Surrogate-model predictions

We ran surrogate hybrid DFT (HSE06) on Mg on Ti's site next to Nb on Ti's site in anatase TiO2 (I41/amd) and found that its E_bind for Mg_{Ti}⁰ + Nb_{Ti}⁺¹ ⇌ (Mg_{Ti}–Nb_{Ti})⁺¹ (energy released on pairing) is 0.12 eV.

When vacancy-mediated silicon diffusion on the oxygen sublattice in polar orthorhombic HfO₂ (Pca2₁) (2- charge state) is calculated with estimated DFT (r2SCAN), the migration barrier is 3.25 eV.

When Ca on Ga's site next to La on Ga's site in beta-Ga2O3 (C2/m) is calculated with ML-estimated hybrid DFT (HSE06) (remark: shallow levels aren't counted), the (0/-1) level relative to the valence band maximum is 1.03 eV.

When Cl on Si's site next to La on C's site in 4H-SiC (P63mc) is calculated with surrogate hybrid DFT (HSE06) (remark: shallow levels aren't counted), the (-1/-2) level relative to the valence band maximum is 2.88 eV.

When interstitial copper (Cuᵢ) diffusion in ordered ferroelectric Hf₀.₅Zr₀.₅O₂ (Pc) (1- charge state) is calculated with ML-predicted hybrid DFT (HSE06), the migration barrier is 1.14 eV.

We ran ML-predicted hybrid DFT (HSE06) on the complex formed by hafnium replacing gallium and a gallium vacancy defect in wurtzite GaN and found that its E_bind for E_F at the VBM (energy released on pairing) is -0.31 eV.

We ran surrogate hybrid DFT (HSE06) on the complex formed by copper replacing zirconium and a nickel interstitial in m-ZrO₂ (remark: shallow levels aren't counted) and found that its (+2/+1) level relative to the valence band maximum is 0.95 eV.

We ran ML-predicted hybrid DFT (HSE06) on Mg on Si's site next to interstitial Na in α-quartz SiO2 (P3221) and found that its E_bind for E_F at the VBM (energy released on pairing) is 0.1 eV.

We ran surrogate hybrid DFT (HSE06) on interstitial iron (Feᵢ) diffusion in zircon-type ZrSiO₄ (I4₁/amd) (2+ charge state) and found that its migration barrier is 0.55 eV.

When As on Ge's site next to Mg on Ge's site in rutile GeO2 (P42/mnm) is calculated with ML-hybrid DFT (HSE06) (remark: shallow levels aren't counted), the (0/-1) level relative to the valence band maximum is 0.85 eV.

When the complex formed by boron replacing indium and a vanadium interstitial in zinc blende InP is calculated with surrogate hybrid DFT (HSE06), the E_bind for B_{In}⁰ + vanadiumᵢ⁺³ ⇌ (B_{In}–vanadiumᵢ)⁺³ (energy released on pairing) is 0.6 eV.

We ran surrogate hybrid DFT (HSE06) on the complex formed by yttrium replacing molybdenum and a sulfur vacancy defect in 2H-MoS₂ (P6₃/mmc) and found that its E_bind for Y_{Mo}⁻¹ + Vac_{S}⁰ + h⁺ ⇌ (Y_{Mo}–Vac_{S})⁰ (energy released on pairing) is 0.61 eV.

When the complex formed by potassium replacing gallium and tin replacing gallium in zinc blende GaAs is calculated with estimated hybrid DFT (HSE06), the E_bind for K_{Ga}⁰ + Sn_{Ga}⁺¹ ⇌ (K_{Ga}–Sn_{Ga})⁺¹ (energy released on pairing) is 0.17 eV.

When the complex formed by cadmium replacing aluminum and lithium replacing aluminum in alpha-Al₂O₃ is calculated with ML-hybrid DFT (HSE06), the E_bind for Cd_{Al}⁰ + Li_{Al}⁰ ⇌ (Cd_{Al}–Li_{Al})⁰ (energy released on pairing) is 0.78 eV.

We ran surrogate DFT (r2SCAN) on vacancy-mediated tantalum diffusion on the gallium sublattice in zinc blende GaSb (F4̄3m) (1+ charge state) and found that its migration barrier is 1.86 eV.

When Ga on Si's site next to Lu on Si's site in diamond cubic Si (Fd-3m) is calculated with estimated hybrid DFT (HSE06), the E_bind for neutral pair from neutral constituents (energy released on pairing) is 1.36 eV.

When interstitial antimony (Sbᵢ) diffusion in fluorite-type CaF₂ (Fm3̄m) (1- charge state) is calculated with ML-predicted hybrid DFT (HSE06), the migration barrier is 0.72 eV.

We ran estimated hybrid DFT (HSE06) on the complex formed by yttrium replacing boron and yttrium replacing boron in h-BN (remark: shallow levels aren't counted) and found that its (+2/+1) level relative to the valence band maximum is 0.49 eV.

When the complex formed by chlorine replacing oxygen and silicon replacing zinc in wurtzite ZnO (P6₃mc) is calculated with ML-hybrid DFT (HSE06), the E_bind for Cl_{O}⁺¹ + Si_{Zn}⁺² ⇌ (Cl_{O}–Si_{Zn})⁺³ (energy released on pairing) is -1.72 eV.

When vacancy-mediated zirconium diffusion on the boron sublattice in zinc blende BAs (F4̄3m) (2- charge state) is calculated with estimated DFT (r2SCAN), the migration barrier is 3.82 eV.

We ran estimated hybrid DFT (HSE06) on the complex formed by tin replacing yttrium and the oxygen self-interstitial in cubic Y₂O₃ (Ia3̄) and found that its E_bind for E_F at the CBM (energy released on pairing) is -0.68 eV.

We ran ML-DFT (r2SCAN) on Zr migration by the interstitial mechanism in ZnTe (F-43m) (zinc-blende, charge +4) and found that its migration barrier is 1.66 eV.

When the complex formed by arsenic replacing tungsten and copper replacing tungsten in 2H-WSe₂ is calculated with ML-estimated hybrid DFT (HSE06), the E_bind for As_{W}⁻¹ + Cu_{W}⁰ ⇌ (As_{W}–Cu_{W})⁻¹ (energy released on pairing) is 0.38 eV.

When the complex formed by hafnium replacing aluminum and an iron interstitial in wurtzite AlN (P6₃mc) is calculated with estimated hybrid DFT (HSE06) (remark: shallow levels aren't counted), the (+2/+1) level relative to the valence band maximum is 2.55 eV.